Compound & Functional & Remark & Electron barrier [eV] \\
\hline
Er2Pt on AlSb(001) & ML-r2SCAN with HSE06 band edges & this method failed a lab check; 4f levels left out & 0.63 \\
film of PdSi on 6H-SiC(0001) & ML-r2SCAN with HSE06 band edges & this method failed a lab check & 1.40 \\